Machine-learning estimates, not calculations

{"formula": "c-In2O3", "case": "chlorine atom occupying an oxygen site paired with gallium in place of one indium atom", "xc": "estimated HSE06", "charge-neutral pair binding energy [eV]": 0.41}
{"formula": "wurtzite GaN", "case": "complex of an extra, interstitial F atom and a Li interstitial", "xc": "estimated HSE06", "binding energy (positive if they attract) (F_i(-1) + Li_i(+1) → F_i–Li_i(0)) [eV]": 0.91}
{"formula": "wurtzite AlN", "case": "beryllium at an aluminum site next to sodium substituting for aluminum", "xc": "estimated HSE06", "binding energy when E_F lies at mid-gap [eV]": -0.94}
{"formula": "2H-WS2", "case": "first-neighbour pair formed by one Ag atom in place of a host W atom and the N_i defect", "xc": "ML-HSE06", "binding energy for E_F pinned at mid-gap [eV]": 1.16}
{"formula": "theta-Al2O3", "case": "Ge at an Al site paired with Si on the Al site", "xc": "ML-estimated HSE06", "charge-conserving binding energy for Ge_Al(-1) + Si_Al(+1) → Ge_Al–Si_Al(0) [eV]": 0.75}
{"formula": "rutile GeO2", "case": "complex of tellurium at an oxygen site and an extra, interstitial hydrogen atom", "xc": "ML-HSE06", "binding energy (positive if they attract) (between neutral defects) [eV]": 0.23}
{"formula": "bulk hexagonal BN", "case": "complex of Al at a B site and Y replacing a B atom", "xc": "surrogate HSE06", "equilibrium binding energy at mid-gap [eV]": 0.28}
{"formula": "romarchite (SnO)", "case": "interstitial Cr immediately neighbouring a single Hf atom replacing Sn", "xc": "estimated HSE06", "energy gain upon Hf_Sn(0) + Cr_i(+1) → Hf_Sn–Cr_i(+1) [eV]": 0.23}